Task: estimate the ML-r²SCAN result for rhombohedral Ac7Zr5Al3Cd7Ag14 (R-3m).
Answer: mean sound speed 1.95 km/s

Task: estimate the ML-r2SCAN+rVV10 result for silver gallium telluride (101) [I-42d] on top of cadmium selenide (0001)A [P63mc].
Answer: shortest distance across 2.48 Å